Machine-learning estimates for possibly hypothetical materials (not calculations).

Calculations on Fe and Pt on each other's sites in Fe3PtBi (space group Pm-3m) (charge: 0) with ML-r²SCAN yield an E_f (close antisite pair) of 0.52 eV. With ML-r²SCAN, we obtain for the Cd–Ag antisite pair in SnCdAg2S4 (space group I-42m) (charge: 0) an E_f (close antisite pair) of 0.16 eV. With ML-r²SCAN, we obtain for the Sb–Rh antisite pair in RhSb2 (space group I4/mcm) (charge: 0) an E_f (close antisite pair) of 3.17 eV. With ML-r²SCAN, we obtain for the Sn–Mo antisite pair in SnMo2C (space group P63/mmc) (charge: 0) an E_f (close antisite pair) of 3.00 eV. With ML-r²SCAN, we obtain for the As–W antisite pair in W3AsN (space group I4/mcm) (charge: 0) an E_f (close antisite pair) of 3.26 eV. Calculations on the As–Sn antisite pair in Sn15As3P2 (space group Cccm) (charge: 0) with ML-r²SCAN yield an E_f (close antisite pair) of 0.04 eV. Calculations on the Te–Ge antisite pair in Ge2Te3 (space group Pnma) (charge: 0) with ML-r²SCAN+rVV10 yield an E_f (close antisite pair) of 0.96 eV. With ML-r²SCAN+U, we obtain for the Fe–Si antisite pair in FeSi2O6H (space group C2/c) (charge: 0) an E_f (close antisite pair) of 1.93 eV.